# Predictions of a model fitted to DFT for materials that may not exist (not calculations)

formula; theory; remark; work of separation [J/m^2]
NiAl(110) on TaN-ended TaN(10−11) (tungsten carbide structure); ML-r²SCAN+rVV10; this method failed a lab check; 2.85
CuZn (110) bonded to potassium bromide (110) (rock salt structure); ML-r²SCAN+rVV10; this method failed a lab check; 0.36
Cr(110) on IrSi(011) (MnP structure); ML-r²SCAN+rVV10; this method failed a lab check; 4.07
Cd(0001) on NbSi2(0001) (C40 structure); ML-r²SCAN+rVV10; this method failed a lab check; 1.71
iridium (111) bonded to osmium dioxide (101) (rutile structure); ML-r²SCAN+rVV10; this method failed a lab check; 2.48
magnesium (0001) bonded to Ta-terminated tantalum nitride (0001) (ε-TaN structure); ML-r²SCAN+rVV10; this method failed a lab check; 3.33
platinum (001) bonded to nickel monosilicide (210) (MnP structure); ML-r²SCAN+rVV10; this method failed a lab check; 4.45
sodium (110) bonded to iridium oxide (100) (rutile structure); ML-r²SCAN+rVV10; this method failed a lab check; 2.58
copper (001) bonded to lithium oxide (110) (antifluorite structure); ML-r²SCAN+rVV10; this method failed a lab check; 1.11
iridium (001) bonded to MoN-terminated molybdenum mononitride (11−20) (δ-MoN structure); ML-r²SCAN+rVV10; this method failed a lab check; 4.68
titanium (0001) bonded to Si-terminated trivanadium silicide (111) (A15 structure); ML-r²SCAN+rVV10; this method failed a lab check; 4.41
silver (111) bonded to aluminum nitride (10−10) (wurtzite structure); ML-r²SCAN+rVV10; this method failed a lab check; 1.50
chromium (110) bonded to barium sulfate (100) (baryte structure); ML-r²SCAN+rVV10; this method failed a lab check; 0.79
titanium nitride (001) bonded to SrO-terminated strontium titanate (001) (cubic perovskite structure); ML-r²SCAN+rVV10; this method failed a lab check; 0.78
cobalt aluminide (110) bonded to lithium tantalate (10−10) (lithium niobate structure); ML-r²SCAN+rVV10; this method failed a lab check; 1.23
ruthenium (0001) bonded to nickel germanide (111) (MnP structure); ML-r²SCAN+rVV10; this method failed a lab check; 3.73